Rough figures, taken from calculations and perturbed at random

crystal; system; functional; remark; trap level Et − Ev (4−/2−) [eV]
m-hafnium(IV) oxide; (Mg_Hf + Mg_Hf) complex; approximate HSE06; Mg_Hf–Mg_Hf(-4) may not be converged; 2.59